In(101) on top of MgCO$_{3}$(10$\bar{1}$4)
functional: ML-r²SCAN+rVV10
remark: this method failed a lab check
reversible work per unit area to separate the interface into two free surfaces: 0.32 J/m2

Pt$_{3}$Sn(111) on top of V-terminated V$_{2}$AlC(0001)
functional: ML-r²SCAN+rVV10
remark: this method failed a lab check
reversible work per unit area to separate the interface into two free surfaces: 4.97 J/m2

Cu$_{3}$Au(111) on top of PtSi(111)
functional: ML-r²SCAN+rVV10
remark: this method failed a lab check
reversible work per unit area to separate the interface into two free surfaces: 2.63 J/m2

Cu(001) on top of BAs(110)
functional: ML-r²SCAN+rVV10
remark: this method failed a lab check
reversible work per unit area to separate the interface into two free surfaces: 2.11 J/m2